Estimated by a model fitted to DFT

1. monoclinic HfO2 (P2_1/c), Ni–Fe complex (Ni(i)–Fe(i)): ML-predicted HSE06 (remark: shallow levels aren't counted) transition level ε(+3/+4) measured from the VBM 1.82 eV
2. β-Ga2O3 (C2/m), Ga–C complex (Ga(i)–C(Ga)): ML-HSE06 association energy (neutral pair from neutral constituents, positive means attraction) 3.3 eV
3. zinc-blende GaAs (F-43m), Se on As's site next to interstitial Ni: ML-predicted HSE06 association energy (E_F at the CBM, positive means attraction) 0.04 eV
4. tungstenite (WS2) (P6_3/mmc), H–Hf complex (H(i)–Hf(W)): ML-HSE06 (remark: shallow levels aren't counted) transition level ε(-1/0) measured from the VBM 0.06 eV
5. 4H-SiC, N–Se complex (N(i)–Se(Si)): estimated HSE06 association energy ((Se(Si)-N(i))•• from Se(Si)•• + N(i)×, positive means attraction) 0.2 eV
6. CuAu-type InGaAs2, N–Sn complex (N(i)–Sn(In)), an ordered alloy: ML-estimated HSE06 (remark: shallow levels aren't counted) transition level ε(0/+1) measured from the VBM 0.08 eV
7. alpha-Al2O3 (R-3c), vanadium at an interstitial site next to Ge incorporated on the Al sublattice: ML-HSE06 (remark: shallow levels aren't counted) transition level ε(+1/+2) measured down from the CBM 3.59 eV
8. Si, Pt–O complex (Pt(Si)–O(Si)): estimated HSE06 (remark: shallow levels aren't counted) transition level ε(-1/0) measured from the VBM 0.87 eV
9. h-BN (P6_3/mmc), Ca–Al complex (Ca(B)–Al(B)): estimated HSE06 association energy (E_F at midgap, positive means attraction) 0.3 eV
10. diamond (C), P–In complex (P(C)–In(C)): ML-estimated HSE06 association energy (E_F at midgap, positive means attraction) -0.55 eV
11. cubic Y2O3 (Ia-3), Be on Y's site next to Ca on Y's site: ML-predicted HSE06 (remark: shallow levels aren't counted) transition level ε(-2/-1) measured from the VBM 1.59 eV
12. wurtzite BeO (P63mc), Zr on Be's site next to a vacancy of Be: estimated HSE06 association energy (E_F at the VBM, positive means attraction) -0.02 eV